Estimates for ideal, clean interfaces

Task: estimate the surrogate r2SCAN+rVV10 result for orthorhombic PdSi(101) on a hexagonal PbI2(0001) substrate (remark: this method failed a lab check: work of separation).
Answer: work of separation 0.4 J/m²

Task: estimate the surrogate r2SCAN+rVV10 result for orthorhombic InI(001) on a rhombohedral AgScO2(01-12) substrate.
Answer: work of separation 0.7 J/m²

Task: estimate the surrogate r2SCAN+rVV10 result for cubic K2SiF6(111) on an orthorhombic Si2N2O(100) substrate.
Answer: work of separation 0.2 J/m²

Task: estimate the surrogate r2SCAN+rVV10 result for monoclinic TaSe3(001) on a cubic ThO2(110) substrate (remark: this method failed a lab check: work of separation).
Answer: work of separation 0.6 J/m²

Task: estimate the surrogate r2SCAN+rVV10 result for Fm-3m K2PdCl6(111) on Fd-3m Si(111).
Answer: work of separation 1.6 J/m²

Q: What does surrogate r2SCAN+rVV10 give for rhombohedral Ga2O3(0001) on a trigonal MgI2(0001) substrate?
A: The work of separation is 0.3 J/m².

Task: estimate the surrogate r2SCAN+rVV10 result for hexagonal WB2(0001) on an orthorhombic ZrGeTe4(010) substrate (remark: this method failed a lab check: work of separation).
Answer: work of separation 2.1 J/m²

Q: What does surrogate r2SCAN+rVV10 give for tetragonal TiAl3(001) on an orthorhombic CoB(110) substrate?
A: The work of separation is 4.3 J/m².

Q: What does surrogate r2SCAN+rVV10 give for orthorhombic Hf3AlN(001) on an orthorhombic Pd2B(110) substrate?
A: The work of separation is 3.4 J/m².

Q: What does surrogate r2SCAN+rVV10 give for trigonal Ta2C(0001) on a rhombohedral RbTmS2(0001) substrate (remark: this method failed a lab check: work of separation)?
A: The work of separation is 0.4 J/m².

Q: What does surrogate r2SCAN+rVV10 give for tetragonal BaTe3(100) on a rhombohedral RbHoO2(0001) substrate?
A: The work of separation is 0.4 J/m².

Q: What does surrogate r2SCAN+rVV10 give for cubic Pd(100) on a cubic ZnTe(110) substrate (remark: this method failed a lab check: work of separation)?
A: The work of separation is 2 J/m².

Q: What does surrogate r2SCAN+rVV10 give for monoclinic Nb2Se(001) on a rhombohedral RbSmO2(10-11) substrate (remark: this method failed a lab check: work of separation)?
A: The work of separation is 0.8 J/m².

Q: What does surrogate r2SCAN+rVV10 give for cubic PrMg(110) on a cubic SiGe(110) substrate (remark: this method failed a lab check: work of separation)?
A: The work of separation is 2.7 J/m².

Task: estimate the surrogate r2SCAN+rVV10 result for Fm-3m VN(100) on I4/mcm RbN3(112) (remark: this method failed a lab check: work of separation).
Answer: work of separation 0.6 J/m²

Task: estimate the surrogate r2SCAN+rVV10 result for the Cu(111)–Y2SiO5(−111) (X2 oxyorthosilicate type) interface (remark: this method failed a lab check: a work of adhesion's change between two substrates).
Answer: work of separation 1.2 J/m²

Q: What does surrogate r2SCAN+rVV10 give for cubic Rb2TeCl6(110) on an orthorhombic Sr3SiO(100) substrate?
A: The work of separation is 1.4 J/m².

Task: estimate the surrogate r2SCAN+rVV10 result for hexagonal NbGe2(10-10) on a tetragonal SnO2(110) substrate (remark: this method failed a lab check: work of separation).
Answer: work of separation 2 J/m²

Task: estimate the surrogate r2SCAN+rVV10 result for cubic ErSb(100) on a tetragonal PtS(101) substrate (remark: this method failed a lab check: work of separation).
Answer: work of separation 1.4 J/m²

Task: estimate the surrogate r2SCAN+rVV10 result for tetragonal CuGaSe2(110) on an orthorhombic Ca3AsN(100) substrate.
Answer: work of separation 0.8 J/m²

Task: estimate the surrogate r2SCAN+rVV10 result for cubic TbAs(100) on an orthorhombic PbBi2S4(001) substrate (remark: this method failed a lab check: work of separation).
Answer: work of separation 0.7 J/m²

Task: estimate the surrogate r2SCAN+rVV10 result for orthorhombic WP2(010) on an orthorhombic IrSi(101) substrate.
Answer: work of separation 2.1 J/m²

Q: What does surrogate r2SCAN+rVV10 give for cubic Rh(110) on a tetragonal WSi2(101) substrate?
A: The work of separation is 5.2 J/m².

Task: estimate the surrogate r2SCAN+rVV10 result for hexagonal NbSi2(10-11) on an orthorhombic CuTe(001) substrate.
Answer: work of separation 1.1 J/m²

Q: What does surrogate r2SCAN+rVV10 give for hexagonal Be(10-11) on a cubic YbIn(110) substrate?
A: The work of separation is 2.2 J/m².

Q: What does surrogate r2SCAN+rVV10 give for cubic Ag(110) on a cubic Na(110) substrate?
A: The work of separation is 1.2 J/m².

Q: What does surrogate r2SCAN+rVV10 give for monoclinic Hf2Te(001) on a trigonal PtSe2(0001) substrate?
A: The work of separation is 0.8 J/m².

Task: estimate the surrogate r2SCAN+rVV10 result for P63/mmc Ti(10-11) on Im-3m Na(110).
Answer: work of separation 1.2 J/m²

Task: estimate the surrogate r2SCAN+rVV10 result for cubic Li(110) on an orthorhombic CsCuO(010) substrate (remark: this method failed a lab check: work of separation).
Answer: work of separation 0.6 J/m²

Q: What does surrogate r2SCAN+rVV10 give for cubic ZnGa2O4(100) on an orthorhombic BaTiO3(100) substrate?
A: The work of separation is 1.9 J/m².

Q: What does surrogate r2SCAN+rVV10 give for cubic Au(100) on a cubic TmIn3(100) substrate?
A: The work of separation is 2.6 J/m².

Q: What does surrogate r2SCAN+rVV10 give for tetragonal TiGa3(112) on an orthorhombic Ru5Si3(010) substrate?
A: The work of separation is 3.6 J/m².